About these data: all values are estimated by a machine-learned model of the named method and are neither calculated nor measured. Some random noise has been added.

The ML-DFT-HSE06 data give the pairing energy for neutral defects (positive if bound) for Cr at a substitutional site neighboring Nb at a substitutional site in elemental silicon-I as about 2.5 eV.
The ML-DFT-HSE06 prediction for the E_b for neutral pair from neutral constituents (energy released on pairing) of the Sr_Si–Sr_Si pair in diamond cubic Si (Fd-3m, no. 227) is 2.0 eV.
For the P3BeV cluster in diamond-cubic germanium, we find the ML-DFT-HSE06 cluster binding energy (isolated neutral vacancy and dopants minus the neutral cluster) to be about 4.97 eV.
ML-DFT-HSE06 binding energy for neutral defects (energy cost of separating the pair) for F on Ge's site next to Re on Ge's site in zinc-blende SiGe (F-43m, an ordered alloy): 1.32 eV.
ML-DFT-HSE06 | an extra Co atom between lattice sites trapped by the vacancy-dopant cluster BeV in Si-I | trap binding energy (last interstitial only, all species neutral, positive if trapped) | 3.36 eV
For the complex formed by a La dopant on a Ge site and an interstitial Co atom in zinc-blende SiGe (modeled as an ordered alloy), the ML-DFT-HSE06 binding energy (positive if they attract) (between neutral defects) is 2.30 eV.
Going by ML-DFT-HSE06, the total binding energy (energy released on assembling the neutral cluster from isolated neutral defects) for a vacant site bordered by two Te and two Si in substitutional positions in diamond-cubic Ge should be about 4.55 eV.
With the ML-DFT-HSE06 functional, the capture energy (drop in energy on adding one neutral interstitial to the neutral cluster) for an extra O atom between lattice sites bound to a vacancy decorated with two Mg on adjacent substitutional sites in diamond cubic silicon (No. 227) works out to 2.24 eV.
[ML-DFT-HSE06] The interstitial trapping energy (energy before capture minus energy after, neutral charge states throughout) for the complex formed when an interstitial Cl atom joins a vacant site bordered by three Ga in substitutional positions in Si-I is about 4.9 eV.
With ML-DFT-HSE06, the incremental binding energy (separate cluster and interstitial minus the combined complex, all neutral) for diamond-cubic Ge (Fd-3m) containing the Mo_i defect attached to a complex of one vacancy and four In on adjoining lattice sites is 1.6 eV.
This section concerns hafnium at an interstitial site paired with substitutional tantalum in germanium, whose binding energy (positive if they attract) (between neutral defects) in ML-DFT-HSE06 is 2.3 eV.
For a system consisting of a vacancy with one Zn and one C on neighbouring lattice sites in silicon-I, the ML-DFT-HSE06 total binding energy (energy released on assembling the neutral cluster from isolated neutral defects) is 2.5 eV.
In ML-DFT-HSE06, the Eb (neutral pair from neutral constituents, positive if bound) associated with the Zn_Ge-Mo_i associate in diamond-cubic Ge (Fd-3m) is 1.55 eV.
Turning to the Br–B complex (Br_Ge–B_Ge) in diamond-cubic Ge, the ML-DFT-HSE06 binding energy (positive means attraction) for neutral defects amounts to 0.9 eV.
Within ML-DFT-HSE06, the pair binding energy for neutral defects (isolated defects minus complex) for interstitial Cr next to interstitial Hf in zinc-blende SiGe (F-43m, an ordered alloy) comes to 0.75 eV.
